ML-r2SCAN+U gives an olivine-type lithium nickel phosphate(101) slab an E_vac − E_VBM of 5.79 eV.
ML-r2SCAN+U predicts that BaNi3(BO3)4 in P1 has an effective mass of holes of 4.7 m_0.
ML-r2SCAN+rVV10 gives Pm-3m SrTiO3(100) on Immm Rb2PtS2(011) (remark: this method failed a lab check) a W_sep of 0.74 J m-2.
ML-r²SCAN gives BaZnC₂O₆ in R-3 an effective mass of holes of 2.99 m_0.
ML-r²SCAN predicts that Ge in Co at 750 K has a Gibbs energy of GB segregation of -0.32 eV.
ML-r2SCAN with HSE06 band edges predicts that an As vacancy (V(As)) in ZnHgAs₄ in C2 (remark: further charges may be stable) has an ε(+/0) − Ev of 0.53 eV.
ML-HSE06 gives V₅CdRb₄O₁₅Cl in P-1 a high-frequency relative permittivity of 3.01.
ML-r²SCAN gives La₁₆C₃S₄N₃ in R-3m a plasma energy of 2.09 eV.